Estimates, from a fitted model

For each compound: ML-estimated enthalpy of formation [eV/atom]; ML-estimated total thermal conductivity [W/(m K)]
Te0.6S0.4: 0.00, 1.63
Rb₃Li(CrO₄)₂: -2.1, 1.43
YbGe₂: -0.61, 14.2
Zn₂Si: -0.06, 8.5
Tl₂PdI₄: -0.49, 0.52
Zr2P10Pd3O32: -2.4, 3.81
IBr₀.₉₆Te₀.₀₄: -0.12, 0.71
SV₂: -0.76, 7.1
AuI₃: -0.06, 0.71
Ca₂Ir₃O₉: -1.6, 5.7
YLuCl₂O₂: -3.4, 3.73
Ca3O6Pr2: -3.5, 2.10
CI₂ (Pa3̄, No. 205): 0.50, 2.68
SeAg: -0.10, 2.35
Na₃LuF₆: -3.6, 2.91
Ni(SH)₂ (P3̄m1, No. 164): -0.34, 5.2